Estimates, from a fitted model

For each compound: ML-estimated band gap E_g [electron-volts]; ML-estimated enthalpy of formation from the elements [eV/at.]; ML-estimated Debye temperature θ_D [K]; ML-estimated bulk modulus [GPa]; ML-estimated volume per atom [Å³ per atom]
Sn(PbSe2)2: 0.51 -0.45 162 35.6 28
Al0.81Ga0.19As: 2.22 -0.57 374 74 23
H7GeN7Cl5: 4.14 -0.16 233 10.4 14.3
LiSiO₆: 5.23 -1.4 483 39.5 11.7
NaCr3S5: 1.09 -1.0 365 75 17.6
EuMg₂F₁.₅H₄.₅: 2.20 -1.3 437 47.3 11.5
Fm3̄m Cl₀.₃₄Cs₂I₅.₆₆Sn: 1.29 -1.1 99.6 10.6 44
Nb₀.₆Sb₀.₄GaO₄: 3.86 -2.3 539 186 11.3